# A fitted model's guesses for possibly hypothetical materials (not first-principles results)

formula & symmetry & functional & remark & result \\
\hline
amorphous Ni67W19B14 & - & ML-DFT-r2SCAN & a learned potential made the glass & average bond distance 2.475 angstrom \\
C7H16NaN3As4 & P-1 & ML-r²SCAN+rVV10 & - & E_CB2 − E_CB1 0.15 eV \\